{"compound": "amorphous Sb37Nb63", "method": "ML-r²SCAN+rVV10", "remark": "a learned potential made the glass", "average CN": 10}
{"compound": "TiMn", "space_group": "Pm-3m", "method": "ML-r2SCAN", "interconnect figure of merit ρλ [×10⁻¹⁶ Ω m²]": 8}
{"compound": "monoclinic CuLa4TeSe2", "space_group": "No. 10", "method": "ML-r²SCAN+rVV10", "Fermi-surface rms average of vF [×10⁵ m/s]": 2.9}
{"compound": "tetragonal palladium iron phosphide (PdFe5P)", "space_group": "No. 123", "method": "ML-r2SCAN", "imaginary part of the interband dielectric function at 2 eV": 22}
{"compound": "monoclinic intermetallic Rh2Ga", "space_group": "No. 12", "method": "ML-r2SCAN", "bulk resistivity times mean free path along the axis where the product is largest [×10⁻¹⁶ Ω m²]": 19}
{"compound": "monoclinic yttrium gallium copper silicide (Y9Ga8Cu24Si2)", "space_group": "No. 12", "method": "ML-r2SCAN", "imaginary part of the interband dielectric function at 3 eV": 10}
{"compound": "ScNbO4", "space_group": "C2/c", "method": "ML-HSE06", "electronic polarisability [Å³ per formula unit]": 9}
{"compound": "orthorhombic manganese zinc iron oxide (Mn6ZnFeO8)", "space_group": "No. 65", "method": "ML-r²SCAN+U", "largest sphere-integrated spin magnetisation [μ_B]": 4.2}
{"compound": "tetragonal Nd4Sb2O11", "space_group": "No. 86", "method": "ML-r²SCAN+U", "Young's modulus E [GPa]": 169}
{"compound": "tetragonal YbSSb2", "space_group": "No. 129", "method": "ML-r2SCAN", "D(EF) with spin-orbit interaction [per eV per atom]": 1.5}
{"compound": "monoclinic cadmium zinc selenide (CdZn2Se3)", "space_group": "No. 9", "system": "O_Se defect", "method": "ML-HSE06", "remark": "further charges may be stable", "charge-state transition level (+/0) under the CBM [eV]": 2.3}
{"compound": "monoclinic CrMgP2O7", "space_group": "No. 14", "method": "ML-r²SCAN+U", "VB1–VB2 splitting in the spin channel of the VBM [eV]": 0.00}
{"compound": "Rb3MnF7", "space_group": "P4/mbm", "method": "ML-r²SCAN+U", "average acoustic velocity [km/s]": 2.1}
{"compound": "tetragonal La4Y3Ti6Ge6Te11Pb2", "space_group": "No. 122", "method": "ML-r2SCAN", "vibrational Helmholtz energy A_vib at 1000 K [meV per atom]": -461}
{"compound": "monoclinic cesium yttrium indium telluride (CsY2InTe5)", "space_group": "No. 12", "method": "ML-r²SCAN+rVV10", "splitting between the lowest and second-lowest conduction bands [eV]": 0.3}
{"compound": "monoclinic lanthanum gallium oxide (LaGaO3)", "space_group": "No. 8", "method": "ML-r²SCAN+U", "vibrational Helmholtz energy A_vib at 1000 K [meV per atom]": -250}